Within ML-DFT (r2SCAN), hexagonal Cr3 Ge8 Mn12 (P-62m) is found to have an imaginary part of the interband dielectric function at 5 eV of 9.8. tetragonal Fe2 Ga2 Hf1 O1 Ru2 (P4/nmm) was studied in ML-DFT (r2SCAN), where its imaginary part of the interband dielectric function at 5 eV equals 9.3. Within ML-DFT (r2SCAN), Pd4Sc (P4/nbm) is found to have an imaginary part of the interband dielectric function at 5 eV of 7.17. Within ML-DFT (r2SCAN), trigonal Ba2 Mg6 Sn1 (P-3m1) is found to have an imaginary part of the interband dielectric function at 5 eV of 2.31. Within ML-DFT (r2SCAN), cubic N64 Ru1 V63 (Fm-3m) is found to have an imaginary part of the interband dielectric function at 5 eV of 7.43. Within ML-DFT (r2SCAN), tetragonal Cu4 Ga2 La2 Sc1 (I4/mmm) is found to have an imaginary part of the interband dielectric function at 5 eV of 8.15. Nb4W2C (Fd-3m) was studied in ML-DFT (r2SCAN), where its imaginary part of the interband dielectric function at 5 eV equals 16.3. Al4SnBi3 (I4/mcm) was studied in ML-r2SCAN+rVV10, where its imaginary part of the interband dielectric function at 5 eV equals 4.54. monoclinic Cu3 Ge3 Ni2 Pt5 Si2 (Pm) was studied in ML-DFT (r2SCAN), where its imaginary part of the interband dielectric function at 5 eV equals 9.3. Within ML-DFT (r2SCAN), monoclinic Ca1 Hf5 N6 (C2/m) is found to have an imaginary part of the interband dielectric function at 5 eV of 3.30. ZnAlCu (Imm2) was studied in ML-DFT (r2SCAN), where its imaginary part of the interband dielectric function at 5 eV equals 4.57. triclinic Ga4 Ir5 Ni1 Y6 (P-1) was studied in ML-DFT (r2SCAN), where its imaginary part of the interband dielectric function at 5 eV equals 7.85.